Neural-network predictions:

When amorphous Ga$_{0.88}$Zn$_{0.12}$O$_{x}$ is calculated with ML-r2SCAN+rVV10 (remark: a learned potential made the glass), the Young's modulus is 112 GPa.
When a dilute Ga dopant in P (elemental phosphorus) (Cmce, orthorhombic) is calculated with ML-r2SCAN+rVV10, the heat of solution from its element is 0.54 eV.
We ran ML-DFT (r2SCAN) on Ag8Ga3Mg2 (P2/m) and found that its plasma frequency is 6.12 eV.
When Au1 Bi1 Li1 (P6$_{3}$mc, hexagonal) is calculated with ML-PBEsol+SOC, the resistivity at 300 K is 55 μΩ cm.
We ran ML-r2SCAN+rVV10 on Ca2 Hf1 Mn1 S5 (Cmc2$_{1}$, orthorhombic) and found that its hole mass is 3.5 m_e.
When amorphous Se$_{0.58}$As$_{0.17}$Te$_{0.13}$Ge$_{0.12}$ is calculated with ML-r2SCAN+rVV10 (remark: a learned potential made the glass), the Young's modulus is 14.8 GPa.
We ran ML-PBEsol+U on Ni1 S4 W1 (P2/c, monoclinic) and found that its electronic permittivity is 15.1.
We ran ML-DFT (r2SCAN) on Bi6 Cu1 Ga5 La2 S3 (Cmm2, orthorhombic) and found that its formation energy is -0.64 eV/atom.
We ran ML-r2SCAN+rVV10 with HSE06 band edges on PtCoO$_{2}$ (0001) on top of Gd$_{3}$NbO$_{7}$ (010) (remark: this method failed a lab check; 4f levels left out) and found that its electron barrier is 2.30 eV.
When ZnCoGe2O6 (P21/c) is calculated with ML-r2SCAN+U, the electron effective mass is 0.34 m_e.
When antisite nitrogen on the lithium sublattice in Ge1 Li1 N3 Si1 (Cc, monoclinic) is calculated with ML-r2SCAN with HSE06 band edges (remark: further charges may be stable), the transition level above valence band (+1/0) is 2.08 eV.
When LiIn3As2Se2 (P-4m2) is calculated with ML-r2SCAN+rVV10, the bulk modulus is 45.7 GPa.